Estimated by a model fitted to DFT

formula, symmetry, case, theory, remark, result
hafnon (HfSiO4), -, tin replacing silicon adjacent to an oxygen antisite on the hafnium site, ML-predicted hybrid DFT (HSE06), shallow levels aren't counted, (−4/−6) charge transition level below the CBM 0.88 eV
ZnTe, F-43m, "Cu migration by the interstitial mechanism, zinc-blende, charge 0", estimated DFT (r2SCAN), -, migration barrier 0.29 eV
2H-MoS2, -, vanadium at an interstitial site adjacent to hydrogen at an interstitial site, ML-predicted hybrid DFT (HSE06), -, "binding energy ((H(i)-vanadium(i))^× formed from H(i)′ + vanadium(i)^•, > 0 is attractive) 1.56 eV"
monoclinic ZrO2, P2_1/c, niobium replacing zirconium adjacent to potassium replacing zirconium, ML-predicted hybrid DFT (HSE06), -, "binding energy ((K(Zr)-Nb(Zr))^•• formed from K(Zr)^• + Nb(Zr)^•, > 0 is attractive) 0.15 eV"
sapphire (Al2O3), -, lithium replacing aluminum adjacent to indium replacing aluminum, ML-estimated hybrid DFT (HSE06), -, "binding energy ((In(Al)-Li(Al))^• formed from In(Al)^× + Li(Al)^•, > 0 is attractive) 0.25 eV"
ferroelectric orthorhombic HfO2, -, tungsten replacing hafnium adjacent to arsenic replacing oxygen, ML-estimated hybrid DFT (HSE06), -, "binding energy (EF at the CBM, > 0 is attractive) -0.24 eV"
zinc-blende BN, F-43m, "diffusion of boron-site calcium via boron vacancies, q=-4", ML-estimated DFT (r2SCAN), -, migration barrier 3.56 eV
ordered Hf0.5Zr0.5O2, Pc, "hydrogen at an interstitial site adjacent to strontium replacing zirconium, ordered mixed crystal", ML-predicted hybrid DFT (HSE06), -, "binding energy (neutral pair from neutral constituents, > 0 is attractive) 4.23 eV"
α-quartz GeO2, P3_121, strontium replacing germanium adjacent to gallium replacing oxygen, ML-predicted hybrid DFT (HSE06), shallow levels aren't counted, (−1/−2) charge transition level above the VBM 5.15 eV
tetragonal TiSrO3, -, selenium replacing oxygen adjacent to molybdenum replacing titanium, surrogate hybrid DFT (HSE06), -, "binding energy (neutral pair from neutral constituents, > 0 is attractive) 0.1 eV"
ZnSe, -, oxygen replacing selenium adjacent to boron replacing zinc, ML-hybrid DFT (HSE06), -, "binding energy (EF at midgap, > 0 is attractive) 0.16 eV"
GaSb, -, "Ti(i) migration, q=+2", ML-predicted DFT (r2SCAN), -, migration barrier 1.23 eV
SiC, P63mc, "In migration by the interstitial mechanism, 4H, charge +3", ML-predicted DFT (r2SCAN), -, migration barrier 2.22 eV
GaN, -, silicon replacing nitrogen adjacent to cadmium replacing gallium, surrogate hybrid DFT (HSE06), shallow levels aren't counted, (0/−1) charge transition level above the VBM 1.65 eV
GaAs, -, "diffusion of arsenic-site chlorine via arsenic vacancies, q=-1", ML-DFT (r2SCAN), -, migration barrier 2.94 eV
alpha-quartz SiO2, P3221, vacancy of O next to interstitial F, ML-hybrid DFT (HSE06), shallow levels aren't counted, (+1/−1) charge transition level above the VBM 4.61 eV
bixbyite Sc2O3, Ia-3, "diffusion of scandium-site strontium via scandium vacancies, q=-4", ML-DFT (r2SCAN), -, migration barrier 2.6 eV
hexagonal La2O3, P-3m1, potassium at an interstitial site adjacent to tellurium replacing oxygen, ML-estimated hybrid DFT (HSE06), shallow levels aren't counted, (+3/+1) charge transition level above the VBM 1.77 eV
ZnO, -, zinc vacancy adjacent to yttrium replacing zinc, ML-hybrid DFT (HSE06), -, "binding energy (neutral pair from neutral constituents, > 0 is attractive) 2.74 eV"
InP, -, niobium replacing indium adjacent to magnesium replacing indium, surrogate hybrid DFT (HSE06), -, "binding energy ((Mg(In)-Nb(In))′ formed from Mg(In)′ + Nb(In)^×, > 0 is attractive) 0.02 eV"
TaN, P-6m2, "Ru migration by the vacancy mechanism, WC-type, on N's site, paired with a vacancy of N", ML-predicted DFT (r2SCAN), -, migration barrier 4.91 eV
Si, -, substitutional oxygen atom adjacent to a substitutional nitrogen atom, ML-predicted hybrid DFT (HSE06), -, "binding energy ((N(Si)-O(Si))^× formed from N(Si)^× + O(Si)^×, > 0 is attractive) 2.67 eV"
diamond-cubic Ge, Fd-3m, Pt on Ge's site next to interstitial H, surrogate hybrid DFT (HSE06), shallow levels aren't counted, (+1/0) charge transition level above the VBM 0.06 eV
cubic Y2O3, -, lithium replacing yttrium adjacent to fluorine replacing oxygen, ML-hybrid DFT (HSE06), -, "binding energy ((F(O)-Li(Y))^• formed from F(O)^• + Li(Y)^×, > 0 is attractive) 0.66 eV"